* junction between strontium hafnate and lanthanum scandate grown on SrTiO3(001): an ML model of a dielectric-dependent hybrid+SOC (remark: this method failed a lab check) conduction band discontinuity ΔEc (positive if higher in the second layer) 0.39 eV
* junction between lanthanum aluminate and silver antimonate grown on KTa0.5Nb0.5O3(001): an ML model of a dielectric-dependent hybrid+SOC (remark: this method failed a lab check) conduction band discontinuity ΔEc (positive if higher in the second layer) -3.71 eV
* β-Al1.5In0.25Ga0.25O3/β-Al0.75Ga1.25O3 on β-Ga2O3(010): an ML model of a dielectric-dependent hybrid+SOC (remark: this method failed a lab check) conduction band discontinuity ΔEc (positive if higher in the second layer) -0.19 eV
* β-Al1.25In0.25Ga0.5O3/β-Al1.5In0.5O3 on β-AlIn0.5Ga0.5O3(010): an ML model of a dielectric-dependent hybrid+SOC (remark: this method failed a lab check) conduction band discontinuity ΔEc (positive if higher in the second layer) 0.09 eV
* junction between potassium niobate and BaHf0.5Sn0.5O3 grown on LaSc0.25In0.75O3(001): an ML model of a dielectric-dependent hybrid+SOC (remark: this method failed a lab check) conduction band discontinuity ΔEc (positive if higher in the second layer) 3.43 eV
* junction between SrZr0.25Hf0.75O3 and KTa0.75Nb0.25O3 grown on AgTa0.25Nb0.75O3(001): an ML model of a dielectric-dependent hybrid+SOC (remark: this method failed a lab check) conduction band discontinuity ΔEc (positive if higher in the second layer) -2.51 eV
* junction between KTa0.25Nb0.75O3 and strontium stannate grown on Ca0.5Pb0.5HfO3(001): an ML model of a dielectric-dependent hybrid+SOC (remark: this method failed a lab check) conduction band discontinuity ΔEc (positive if higher in the second layer) 0.65 eV
* junction between lanthanum scandate and potassium tantalate grown on PbTiO3(001): an ML model of a dielectric-dependent hybrid+SOC (remark: this method failed a lab check) conduction band discontinuity ΔEc (positive if higher in the second layer) -2.65 eV
* La0.5Y0.5ScO3/KNbO3 on Ba0.5Ca0.5TiO3(001): an ML model of a dielectric-dependent hybrid+SOC (remark: this method failed a lab check) conduction band discontinuity ΔEc (positive if higher in the second layer) -3.43 eV
* junction between β-In0.25Ga1.75O3 and β-Al1.5In0.5O3 grown on β-Al0.25Ga1.75O3(−201): an ML model of a dielectric-dependent hybrid+SOC (remark: this method failed a lab check) conduction band discontinuity ΔEc (positive if higher in the second layer) 1.03 eV
* YAl0.5Sc0.5O3/SrGeO3 on Na0.5Ag0.5SbO3(001): an ML model of a dielectric-dependent hybrid+SOC (remark: this method failed a lab check) conduction band discontinuity ΔEc (positive if higher in the second layer) -4.04 eV
* junction between β-Al0.5Ga1.5O3 and β-Al0.5In0.25Ga1.25O3 grown on β-Al0.5In0.5GaO3(001): an ML model of a dielectric-dependent hybrid+SOC (remark: this method failed a lab check) conduction band discontinuity ΔEc (positive if higher in the second layer) -0.13 eV
* junction between Ca0.5Pb0.5ZrO3 and BiGa0.25Sc0.75O3 grown on Sr0.5Ca0.5Zr0.75Ti0.25O3(001): an ML model of a dielectric-dependent hybrid+SOC (remark: this method failed a lab check) conduction band discontinuity ΔEc (positive if higher in the second layer) -1.06 eV
* junction between KTa0.25Nb0.75O3 and La0.5Bi0.5InO3 grown on LaAl0.5Y0.5O3(001): an ML model of a dielectric-dependent hybrid+SOC (remark: this method failed a lab check) conduction band discontinuity ΔEc (positive if higher in the second layer) 1.69 eV
* junction between β-Al0.25In0.25Ga1.5O3 and β-In0.25Ga1.75O3 grown on β-Al0.5Ga1.5O3(−201): an ML model of a dielectric-dependent hybrid+SOC (remark: this method failed a lab check) conduction band discontinuity ΔEc (positive if higher in the second layer) -0.16 eV
* junction between β-Al1.5In0.5O3 and β-Al0.75In0.25GaO3 grown on β-AlGaO3(010): an ML model of a dielectric-dependent hybrid+SOC (remark: this method failed a lab check) conduction band discontinuity ΔEc (positive if higher in the second layer) -0.26 eV
* junction between Ca0.5Pb0.5TiO3 and KTa0.75Nb0.25O3 grown on SrTiO3(001): an ML model of a dielectric-dependent hybrid+SOC (remark: this method failed a lab check) conduction band discontinuity ΔEc (positive if higher in the second layer) -0.25 eV
* junction between β-Al0.75In0.25GaO3 and β-Al1.25In0.25Ga0.5O3 grown on β-Al0.5Ga1.5O3(001): an ML model of a dielectric-dependent hybrid+SOC (remark: this method failed a lab check) conduction band discontinuity ΔEc (positive if higher in the second layer) 0.23 eV
* junction between β-AlIn0.25Ga0.75O3 and β-AlGaO3 grown on β-Al0.5Ga1.5O3(001): an ML model of a dielectric-dependent hybrid+SOC (remark: this method failed a lab check) conduction band discontinuity ΔEc (positive if higher in the second layer) 0.41 eV
* β-AlIn0.25Ga0.75O3/β-Al0.25In0.5Ga1.25O3 on β-Ga2O3(010): an ML model of a dielectric-dependent hybrid+SOC (remark: this method failed a lab check) conduction band discontinuity ΔEc (positive if higher in the second layer) -0.93 eV
* junction between lanthanum yttrium oxide and Sr0.5Pb0.5HfO3 grown on LaInO3(001): an ML model of a dielectric-dependent hybrid+SOC (remark: this method failed a lab check) conduction band discontinuity ΔEc (positive if higher in the second layer) -1.96 eV
* junction between β-Al0.75Ga1.25O3 and β-AlIn0.5Ga0.5O3 grown on β-Al0.5Ga1.5O3(001): an ML model of a dielectric-dependent hybrid+SOC (remark: this method failed a lab check) conduction band discontinuity ΔEc (positive if higher in the second layer) -0.56 eV
* La0.5Bi0.5InO3/AgTa0.25Sb0.75O3 on LaScO3(001): an ML model of a dielectric-dependent hybrid+SOC (remark: this method failed a lab check) conduction band discontinuity ΔEc (positive if higher in the second layer) -2.20 eV
* junction between NaTa0.25Sb0.75O3 and sodium antimonate grown on Ca0.5Pb0.5Zr0.5Ge0.5O3(001): an ML model of a dielectric-dependent hybrid+SOC (remark: this method failed a lab check) conduction band discontinuity ΔEc (positive if higher in the second layer) -1.06 eV